HfZrGeC [P63mc]; ML-r2SCAN; states at the Fermi level 0.347 per eV per atom
Ba6B2S [C2/m]; ML-r²SCAN+rVV10; states at the Fermi level 0.663 per eV per atom
Nb6WMn [I4/mmm]; ML-r2SCAN; states at the Fermi level 0.92 per eV per atom
Zr5ScZn4 [P4/mmm]; ML-r2SCAN; states at the Fermi level 0.518 per eV per atom
ScTi3VZnN5 [Cmcm]; ML-r2SCAN; states at the Fermi level 0.297 per eV per atom
TiV8Ir3 [P3m1]; ML-r2SCAN; states at the Fermi level 0.520 per eV per atom
Ca3Sc12Co3Sb7Pd2Pt15 [P4/mmm]; ML-r2SCAN; states at the Fermi level 0.281 per eV per atom
P2Te [C2/m]; ML-r²SCAN+rVV10; states at the Fermi level 0.309 per eV per atom
ScBa8Al2 [Immm]; ML-r2SCAN; states at the Fermi level 0.710 per eV per atom
SiNi16Ag2Mo [Amm2]; ML-r2SCAN; states at the Fermi level 0.97 per eV per atom
Ti4Au3O [P63/mmc]; ML-r2SCAN; states at the Fermi level 0.687 per eV per atom
Ba2Tl3Bi [C2/c]; ML-r2SCAN; states at the Fermi level 0.452 per eV per atom